Estimated by a model fitted to DFT

According to surrogate r2SCAN+rVV10, the CuZn(110)–ScPO$_4$(100) interface (remark: this method failed a lab check: a work of adhesion's change between two substrates) has an ideal work of separation (W$_{sep}$) of 0.59 J/m².
At the surrogate r2SCAN+rVV10 level, the Co$_2$Si(101)/B$_6$O(10$\bar{1}$1) interface (remark: this method failed a lab check: work of separation) shows a separation work of 3.36 J/m².
At the surrogate r2SCAN+rVV10 level, the V$_3$B$_2$(110)/PdTe(10$\bar{1}$0) interface shows a separation work of 3.38 J/m².
At the surrogate r2SCAN+rVV10 level, the PbF$_2$(110)/CdGeAs$_2$(110) interface shows a separation work of 0.66 J/m².
At the surrogate r2SCAN+rVV10 level, I4/mcm Ir3Si(001) on Pnma Sr3SiO(010) (remark: this method failed a lab check: work of separation) shows a separation work of 2.16 J/m².
At the surrogate r2SCAN+rVV10 level, the hexagonal Co(0001)/ScRh$_3$(111) interface shows a separation work of 4.06 J/m².
According to surrogate r2SCAN+rVV10, the Ti$_2$AlC(0001)/ZnV$_2$O$_6$(001) interface (remark: this method failed a lab check: work of separation) has a separation work of 3.91 J/m².
At the surrogate r2SCAN+rVV10 level, the PdGa(111)/ThRh$_3$(111) interface shows a separation work of 3.19 J/m².
According to surrogate r2SCAN+rVV10, P4132 Mo3Al2C(100) on R-3c FeBO3(10-14) (remark: this method failed a lab check: work of separation) has a separation work of 1.96 J/m².
At the surrogate r2SCAN+rVV10 level, the MoP(0001)/BaZnF$_4$(010) interface (remark: this method failed a lab check: work of separation) shows a separation work of 0.86 J/m².
According to surrogate r2SCAN+rVV10, the NbRh$_3$(111)/YB$_2$(10$\bar{1}$1) interface has a separation work of 3.88 J/m².
According to surrogate r2SCAN+rVV10, the MgAu(110)/TiAl(101) interface has a separation work of 2.38 J/m².